{"formula": "ordered Al0.75Ga0.25Ge3P3", "sg": "Pbca, No. 61", "xc": "ML-r²SCAN+rVV10", "remark": "without LO-TO splitting", "maximum zone-center phonon frequency (no LO-TO splitting) [cm^-1]": 445}
{"formula": "ordered Al0.5In0.5TlSe2", "sg": "I4/mcm, No. 140", "xc": "ML-r²SCAN+rVV10", "remark": "without LO-TO splitting", "maximum zone-center phonon frequency (no LO-TO splitting) [cm^-1]": 381}
{"formula": "ordered PbSe0.25Te0.75", "sg": "Pm-3m, No. 221", "xc": "ML-r²SCAN+rVV10", "remark": "without LO-TO splitting", "maximum zone-center phonon frequency (no LO-TO splitting) [cm^-1]": 107}
{"formula": "BiAl2OF7", "sg": "Imm2, No. 44", "xc": "ML-DFT (r2SCAN)", "remark": "without LO-TO splitting", "maximum zone-center phonon frequency (no LO-TO splitting) [cm^-1]": 785}
{"formula": "CaSnSe2", "sg": "I41/amd, No. 141", "xc": "ML-r²SCAN+rVV10", "remark": "without LO-TO splitting", "maximum zone-center phonon frequency (no LO-TO splitting) [cm^-1]": 184}
{"formula": "AlNb3O9", "sg": "C2/c, No. 15", "xc": "ML-DFT (r2SCAN)", "remark": "without LO-TO splitting", "maximum zone-center phonon frequency (no LO-TO splitting) [cm^-1]": 1003}
{"formula": "Nd2NiMnO6", "sg": "C2/m", "xc": "ML-r²SCAN+U", "remark": "without LO-TO splitting", "maximum zone-center phonon frequency (no LO-TO splitting) [cm^-1]": 656}
{"formula": "Mg4Co3B16Ir", "sg": "C2/m, No. 12", "xc": "ML-DFT (r2SCAN)", "remark": "without LO-TO splitting", "maximum zone-center phonon frequency (no LO-TO splitting) [cm^-1]": 1046}
{"formula": "ReAl", "sg": "P4/nmm, No. 129", "xc": "ML-DFT (r2SCAN)", "remark": "without LO-TO splitting", "maximum zone-center phonon frequency (no LO-TO splitting) [cm^-1]": 392}
{"formula": "Cd2Si7O16", "sg": "P-4b2, No. 117", "xc": "ML-hybrid DFT (HSE06)", "remark": "without LO-TO splitting", "maximum zone-center phonon frequency (no LO-TO splitting) [cm^-1]": 1227}
{"formula": "Y6O8(O2)", "sg": "C2/m, No. 12", "xc": "ML-DFT (r2SCAN)", "remark": "without LO-TO splitting", "maximum zone-center phonon frequency (no LO-TO splitting) [cm^-1]": 764}
{"formula": "BaAuTiUO6", "sg": "F-43m", "xc": "ML-hybrid DFT (HSE06)", "remark": "without LO-TO splitting", "maximum zone-center phonon frequency (no LO-TO splitting) [cm^-1]": 793}
{"formula": "Hg2BiGa3ZrSi2O14", "sg": "C2, No. 5", "xc": "ML-hybrid DFT (HSE06)", "remark": "without LO-TO splitting", "maximum zone-center phonon frequency (no LO-TO splitting) [cm^-1]": 1004}
{"formula": "ScV2B4", "sg": "Immm, No. 71", "xc": "ML-DFT (r2SCAN)", "remark": "without LO-TO splitting", "maximum zone-center phonon frequency (no LO-TO splitting) [cm^-1]": 832}
{"formula": "Ba3CrC3", "sg": "P63/m, No. 176", "xc": "ML-DFT (r2SCAN)", "remark": "without LO-TO splitting", "maximum zone-center phonon frequency (no LO-TO splitting) [cm^-1]": 1109}
{"formula": "lithium selenide (Li2Se)", "sg": "Fm-3m, No. 225", "xc": "ML-r²SCANh", "remark": "without LO-TO splitting", "maximum zone-center phonon frequency (no LO-TO splitting) [cm^-1]": 351}
{"formula": "KInS2Cl10", "sg": "Pbcm", "xc": "ML-DFT (r2SCAN)", "remark": "without LO-TO splitting", "maximum zone-center phonon frequency (no LO-TO splitting) [cm^-1]": 503}
{"formula": "CsTh2AsP2", "sg": "P-3m1", "xc": "ML-r²SCAN+rVV10", "remark": "without LO-TO splitting", "maximum zone-center phonon frequency (no LO-TO splitting) [cm^-1]": 278}
{"formula": "tetragonal Sr2MgTeO6", "xc": "ML-r²SCAN+U", "remark": "without LO-TO splitting", "maximum zone-center phonon frequency (no LO-TO splitting) [cm^-1]": 771}
{"formula": "Zr2Re3PRu3O14", "sg": "C2, No. 5", "xc": "ML-DFT (r2SCAN)", "remark": "without LO-TO splitting", "maximum zone-center phonon frequency (no LO-TO splitting) [cm^-1]": 848}
{"formula": "Rb4MnBr6", "sg": "R-3c, No. 167", "xc": "ML-r²SCAN+U+rVV10", "remark": "without LO-TO splitting", "maximum zone-center phonon frequency (no LO-TO splitting) [cm^-1]": 167}
{"formula": "Al2PtPb12", "sg": "Ccce, No. 68", "xc": "ML-DFT (r2SCAN)", "remark": "without LO-TO splitting", "maximum zone-center phonon frequency (no LO-TO splitting) [cm^-1]": 226}
{"formula": "Cu2ZrO5", "sg": "C2/m", "xc": "ML-r²SCANh", "remark": "without LO-TO splitting", "maximum zone-center phonon frequency (no LO-TO splitting) [cm^-1]": 893}
{"formula": "Lu2Po5O13", "sg": "I-4m2, No. 119", "xc": "ML-hybrid DFT (HSE06)", "remark": "without LO-TO splitting", "maximum zone-center phonon frequency (no LO-TO splitting) [cm^-1]": 680}